Wherever a method is named below, the value is a machine-learned estimate of what it would give, not a calculation or measurement. Some random noise has been added.

The estimated r2SCAN data give the dopant segregation energy (positive if the dopant prefers the semiconductor interior to every interface site) for B on the Si sublattice at the plane of contact between Be and Si(110) (remark: an idealized interface) as -0.7 eV.
With exchange and correlation described by estimated HSE06, the neutral-state binding energy for a vacant Ti site in TiO2 (P42/mnm) after capturing an extra Cr atom between lattice sites is 8.18 eV.
Our estimated HSE06 estimate of the pairwise binding energy for one Al atom in place of a host Zn atom and an extra Ag atom between lattice sites in adjacent positions in the ZnSe (F-43m) lattice (remark: all defects neutral) is 0.5 eV.
For the relaxed interfacial work of separation of Cd(0001) on anti-rutile-type Ti2N(110) with a sheet density of 1.3e15 H atoms per cm² trapped beneath the film (remark: not checked against measurements), estimated r2SCAN yields 0.4 J/m².
We consider one Zn atom in place of a host Si atom in the first coordination shell of an extra Pd atom between lattice sites in silicon, for which the estimated HSE06 neutral complex binding energy is 1.8 eV.
If you need the incremental binding energy (separate cluster and interstitial minus the combined complex, all neutral) for the S interstitial held at the dopant-decorated vacancy Sn4V in silicon, estimated HSE06 gives 3.2 eV.
In the case of an interface between amorphous Ba0.8La0.2O1.1 and Si(001) containing Ag at an interstitial site (remark: an idealized interface; a learned potential made the glass), the dopant segregation energy (positive if the dopant prefers the semiconductor interior to every interface site) from estimated r2SCAN is -0.9 eV.
For reference, the estimated r2SCAN relaxed work of separation (impurity left on the energetically preferred surface) for the interface between Pt(111) and wolframite-type InTaO4(-111) containing an amount of C equivalent to 0.45 ML (remark: not checked against measurements) is 0.7 J/m².
The estimated r2SCAN number for the segregation energy per dopant atom of the P-on-Si substitution at the SiGe(001) face beneath a layer of Li (remark: an idealized interface) is -1.4 eV.
What does estimated HSE06 give for the pair binding energy of Co at an interstitial site and an interstitial Fe atom in adjacent positions in the rutile TiO2 lattice (remark: all defects neutral)? -0.6 eV.
The defect-pair binding energy obtained with estimated HSE06 for a pair of adjacent defects in SiGe, ordered as zinc blende (the real alloy is random) comprising a single Co atom replacing Ge and interstitial Ta (remark: all defects neutral) is 2.8 eV.
For the neutral-state binding energy of one Cd atom in place of a host Zr atom directly beside S at an interstitial site in ZrO2, estimated HSE06 yields about 2.69 eV.
Result for interstitial C located at the Si(001)/Ti2Ga3 boundary (remark: an idealized interface), estimated r2SCAN level, segregation energy per atom (most stable interface position minus a position inside the semiconductor): about -2.87 eV.
